Surrogate-model predictions

| compound | theory | remark | result |
|---|---|---|---|
| cubic Cu3Au(100)/tetragonal Nb5Ge3(110) | ML-r²SCAN+rVV10 | - | work of interfacial separation 3.6 J m-2 |
| P6/mmm NbB2(10-11) on R-3 MgPSe3(0001) | ML-r²SCAN+rVV10 | this method failed a lab check: work of separation | work of interfacial separation 0.5 J m-2 |
| zirconium(0001)/magnesium titanate (10−14) interface | ML-r²SCAN+rVV10 | this method failed a lab check: a work of adhesion's change between two substrates | work of separation (WoS) 2.1 J m-2 |
| tantalum(110)/dimolybdenum boride (101) interface | ML-r²SCAN+rVV10 | this method has passed no lab check, and failed one on pairs that react | work of separation (WoS) 5.3 J m-2 |
| Fm-3m LiF(100) on P4/nmm BaZrN2(001) | ML-r²SCAN+rVV10 | - | work of interfacial separation 0.5 J m-2 |
| Im-3m Ta(100) on P63/mmc Nb2AlC(0001) | ML-r²SCAN+rVV10 | - | work of interfacial separation 4.5 J m-2 |
| P-3m1 Co2AlSi2(01-11) on I4/mmm HfH2(101) | ML-r²SCAN+rVV10 | - | work of interfacial separation 2.7 J m-2 |
| monoclinic hafnium trisulfide (001)/post-perovskite CaPtO3(110) | ML-r²SCAN+rVV10 | - | work of interfacial separation 0.6 J m-2 |
| cubic sodium chloride (100)/tetragonal lanthanum copper oxyselenide (102) | ML-r²SCAN+rVV10 | - | work of interfacial separation 0.6 J m-2 |
| fcc silver(100)/rock-salt lithium fluoride (100) | ML-r²SCAN+rVV10 | this method failed a lab check: work of separation | work of interfacial separation 0.4 J m-2 |
| Fm-3m NbN(100) on I4/mmm Ba2ZnN2(110) | ML-r²SCAN+rVV10 | this method failed a lab check: work of separation | work of interfacial separation 1.4 J m-2 |
| Cmc21 MoP2(111) on R-3m As(0001) | ML-r²SCAN+rVV10 | - | work of interfacial separation 0.7 J m-2 |
| tetragonal cobalt distannide (101)/rhombohedral LiPb(11-20) | ML-r²SCAN+rVV10 | - | work of interfacial separation 1.1 J m-2 |
| L12 trinickel silicide (100)/rhombohedral LiPb(01-12) | ML-r²SCAN+rVV10 | - | work of interfacial separation 2.5 J m-2 |
| palladium(001)/SrO-terminated strontium titanate (001) interface | ML-r²SCAN+rVV10 | this method failed a lab check: a work of adhesion's change between two substrates | work of separation (WoS) 1.2 J m-2 |
| Im-3m Li(110) on Pnma BaCeO3(010) | ML-r²SCAN+rVV10 | this method failed a lab check: work of separation | work of interfacial separation 1.4 J m-2 |
| orthorhombic FeAl3Si2(001)/cubic iridium(100) | ML-r²SCAN+rVV10 | - | work of interfacial separation 5.5 J m-2 |
| titanium disilicide (001) [Cmcm]/hexagonal copper aluminum oxide (10-10) | ML-r²SCAN+rVV10 | this method failed a lab check: work of separation | work of interfacial separation 0.9 J m-2 |
| orthorhombic copper antimony disulfide (001)/tetragonal lead titanate (100) | ML-r²SCAN+rVV10 | - | work of interfacial separation 0.6 J m-2 |
| Pm-3m NdZn(111) on P-31c Ti3O(0001) | ML-r²SCAN+rVV10 | - | work of interfacial separation 3.3 J m-2 |
| ruthenium aluminide (110)/strontium stannate (001) interface | ML-r²SCAN+rVV10 | this method failed a lab check: a work of adhesion's change between two substrates | work of separation (WoS) 2.4 J m-2 |
| hexagonal niobium diboride (0001)/cubic YIr2(100) | ML-r²SCAN+rVV10 | - | work of interfacial separation 4.9 J m-2 |
| hexagonal niobium gallium carbide (0001)/rhombohedral sodium bifluoride (01-12) | ML-r²SCAN+rVV10 | this method failed a lab check: work of separation | work of interfacial separation 0.6 J m-2 |
| tetragonal Nb5Te4(110)/cubic calcium sulfide (100) | ML-r²SCAN+rVV10 | this method failed a lab check: work of separation | work of interfacial separation 0.3 J m-2 |